an ML model of an optimally tuned hybrid with spin-orbit coupling predicts that BaGeSe2 in Pmc21, no. 26 has an estimated bandgap energy of 1.5 eV.
ML-HSE06 hybrid DFT predicts that PdICl in P21/c, no. 14 has an estimated bandgap energy of 1.7 eV.
ML-HSE06 hybrid DFT gives Hf4MgN2 in Cmcm, no. 63 an estimated bandgap energy of 0.0 eV.
ML-HSE06 hybrid DFT gives Cs4MgSiBi2Se2 in C2, no. 5 an estimated bandgap energy of 1.4 eV.